Compound & Symmetry & Theory & Vibrational free energy (200 K) [meV/atom] \\
\hline
BaZrN2 & R-3m & ML-DFT (r2SCAN) & 31.2 \\
CuF$_7$InRa & C2/c & ML-DFT (r2SCAN) & 25.4 \\
Al$_3$BrGe$_3$Li$_4$O$_{12}$ sodalite & - & ML-DFT (r2SCAN) & 70.0 \\
MgRh$_3$Ta$_7$ & R$\bar{3}$c & ML-DFT (r2SCAN) & 4.0 \\
AsFeNZr & P4/nmm & ML-DFT (r2SCAN) & 33.7 \\
O$_6$Rh$_2$Sb & P4$_2$/mnm & ML-DFT (r2SCAN) & 69.2 \\
V11Cr4 & C2/m & ML-DFT (r2SCAN) & 25.8 \\
Ba$_3$CaO$_6$Sn & R$\bar{3}$c & ML-DFT (r2SCAN) & 31.4 \\